{"compound": "Ba4Ti3GaPd12Pt4", "space_group": "P1", "method": "ML-DFT-r2SCAN", "energy of formation [eV per atom]": -0.68}
{"compound": "Bi4Lu4Ba7RbO24", "space_group": "P4mm", "method": "ML-DFT-r2SCAN", "energy of formation [eV per atom]": -2.54}
{"compound": "Al3Y24BTe8", "space_group": "Cmme", "method": "ML-DFT-r2SCAN", "energy of formation [eV per atom]": -0.81}
{"compound": "TiTa(VO4)3", "space_group": "R3c", "method": "ML-DFT-r2SCAN", "energy of formation [eV per atom]": -2.77}
{"compound": "MoSc2C3", "space_group": "P-3m1", "method": "ML-DFT-r2SCAN", "energy of formation [eV per atom]": -0.50}
{"compound": "Mg3AsN", "space_group": "R-3", "method": "ML-HSE06+D3", "energy of formation [eV per atom]": -0.77}
{"compound": "Pb3IrMo6Co7", "space_group": "Cmmm", "method": "ML-DFT-r2SCAN", "energy of formation [eV per atom]": 0.15}
{"compound": "Co7C3", "space_group": "P63mc", "method": "ML-DFT-r2SCAN", "energy of formation [eV per atom]": 0.22}
{"compound": "Rh3Tb2Si5", "space_group": "C2/c", "method": "ML-DFT-r2SCAN", "energy of formation [eV per atom]": -1.02}
{"compound": "Ti15WPb16O48", "space_group": "I4mm", "method": "ML-DFT-r2SCAN", "energy of formation [eV per atom]": -2.46}
{"compound": "Mn2As3", "space_group": "Pmma", "method": "ML-DFT (LDA)", "energy of formation [eV per atom]": -0.22}
{"compound": "Sr3Cu2O4", "space_group": "P4/mmm", "method": "ML-DFT-r2SCAN", "energy of formation [eV per atom]": -2.12}